Neural-network predictions for known or invented materials

1. Ga(010) on B-ended ScB2(0001) (aluminium diboride structure): ML-r2SCAN+rVV10 (remark: this method failed a lab check) interface separation energy 3.15 J/m2
2. Au (001)/VN (001): ML-r2SCAN+rVV10 (remark: this method failed a lab check) interface separation energy 1.57 J/m2